Approximate values from a learned model for real and hypothetical materials:

With ML-r2SCAN shifted to the HSE06 gap, we obtain for Na3CrIn2Se6 [#12] a n(589 nm) of 3.1.